Surrogate-model predictions

According to ML-r2SCAN+rVV10, Rh(111) on TiSi-ended Ti5Si3(0001) (Mn5Si3 structure) (remark: this method has passed no lab check, and failed one on pairs that react) has a work of separation of 5.4 J/m2.
At the ML-r2SCAN+rVV10 level, a film of InSe(0001) [P6₃/mmc] on rhombohedral BaNiF₆(11-20) shows a work of separation of 0.25 J/m2.
At the ML-r2SCAN+rVV10 level, Fm-3m Cu(111) on I4/mmm Ba2ZnN2(110) (remark: this method failed a lab check: work of separation) shows a work of separation of 1.34 J/m2.
According to ML-r2SCAN+rVV10, a film of cubic HfPdSn(110) on rhombohedral RbSmO₂(10-14) has a work of separation of 1.28 J/m2.
At the ML-r2SCAN+rVV10 level, a film of face-centered cubic Pt(111) on trigonal MgAl₂C₂(0001) (remark: this method failed a lab check: work of separation) shows a work of separation of 3.13 J/m2.
At the ML-r2SCAN+rVV10 level, Al(001) on GeO2(101) (rutile structure) (remark: this method failed a lab check: a work of adhesion's change between two substrates) shows a work of separation of 2.71 J/m2.
At the ML-r2SCAN+rVV10 level, a film of MgCu2-type HfMo₂(110) on orthorhombic YSi(001) shows a work of separation of 3.02 J/m2.
At the ML-r2SCAN+rVV10 level, R3c BiAlO3(11-20) on Pnma YAlO3(100) shows a work of separation of 3.46 J/m2.
At the ML-r2SCAN+rVV10 level, a film of hexagonal InGaO₃(10-10) on tetragonal YPO₄(100) shows a work of separation of 1.1 J/m2.
At the ML-r2SCAN+rVV10 level, a film of CsCl-type HoRh(110) on orthorhombic SrZnO₂(001) (remark: this method failed a lab check: work of separation) shows a work of separation of 2.22 J/m2.
At the ML-r2SCAN+rVV10 level, a film of monoclinic Pt₃Si(10-1) on B2 YbIn(100) shows a work of separation of 3.55 J/m2.
According to ML-r2SCAN+rVV10, a film of face-centered cubic Pd(110) on rhombohedral TlErS₂(0001) (remark: this method failed a lab check: work of separation) has a work of separation of 1.38 J/m2.
According to ML-r2SCAN+rVV10, a film of cubic ScPt(110) on orthorhombic Pd₂B(110) has a work of separation of 2.64 J/m2.
According to ML-r2SCAN+rVV10, I4/mmm WSi2(001) on Pm-3n V3Sn(100) has a work of separation of 3.88 J/m2.
At the ML-r2SCAN+rVV10 level, a film of orthorhombic Cr₃C₂(001) on orthorhombic ScAlO₃(001) (remark: this method failed a lab check: work of separation) shows a work of separation of 2.12 J/m2.
At the ML-r2SCAN+rVV10 level, a film of L12 ThRh₃(111) on face-centered cubic Au(100) shows a work of separation of 3.05 J/m2.
At the ML-r2SCAN+rVV10 level, a film of tetragonal Ta₂Si(101) on monoclinic ScNbO₄(010) (remark: this method failed a lab check: work of separation) shows a work of separation of 1.44 J/m2.
At the ML-r2SCAN+rVV10 level, Cmcm SnSe(010) on R-3m RbDyS2(0001) shows a work of separation of 0.23 J/m2.
At the ML-r2SCAN+rVV10 level, Pm-3m YAg(110) on Fm-3m ZrO2(110) (remark: this method failed a lab check: work of separation) shows a work of separation of 2.76 J/m2.
According to ML-r2SCAN+rVV10, a film of tetragonal V₃B₂(110) on ilmenite-type CaSnO₃(01-12) (remark: this method failed a lab check: work of separation) has a work of separation of 3.12 J/m2.
According to ML-r2SCAN+rVV10, a film of face-centered cubic Pd(110) on 3C-Ag(100) has a work of separation of 2.7 J/m2.
According to ML-r2SCAN+rVV10, a film of body-centered cubic Na(100) on monoclinic BaBiO₃(010) (remark: this method failed a lab check: work of separation) has a work of separation of 1.72 J/m2.
According to ML-r2SCAN+rVV10, a film of tetragonal CoPt(101) on B2 HoHg(111) has a work of separation of 3.33 J/m2.
According to ML-r2SCAN+rVV10, a film of face-centered cubic Al(100) on tetragonal AcOCl(001) (remark: this method failed a lab check: work of separation) has a work of separation of 0.26 J/m2.
According to ML-r2SCAN+rVV10, a film of cubic Ta₃Al₂C(110) on D8m W₅Si₃(100) has a work of separation of 3.74 J/m2.
According to ML-r2SCAN+rVV10, P6/mmm YB2(10-10) on F-43m BN(110) (remark: this method failed a lab check: work of separation) has a work of separation of 2.72 J/m2.
At the ML-r2SCAN+rVV10 level, a film of tetragonal InGaP₂(100) [zincblende (110)] on SiO₂(100) [P4₁2₁2] shows a work of separation of 1.66 J/m2.
At the ML-r2SCAN+rVV10 level, a film of tetragonal InBi(102) on hexagonal Hf(0001) shows a work of separation of 2.1 J/m2.
At the ML-r2SCAN+rVV10 level, P63/mmc PtSb(10-10) on Pmmn Cu3Al(100) shows a work of separation of 1.63 J/m2.
At the ML-r2SCAN+rVV10 level, P21/c ZnAs2(100) on Pbca ZnSb(100) shows a work of separation of 0.7 J/m2.
At the ML-r2SCAN+rVV10 level, a film of hexagonal AuSn(0001) on cubic LaCd(111) shows a work of separation of 3.11 J/m2.
According to ML-r2SCAN+rVV10, a film of D019 Ti₃Al(10-10) on tetragonal GeO₂(100) (remark: this method failed a lab check: work of separation) has a work of separation of 5.41 J/m2.